Surrogate-model predictions

Nb₂GaC(0001) on LaCuO₃(10-14) was studied in estimated r²SCAN+rVV10, where its W_sep equals 6.27 J m-2.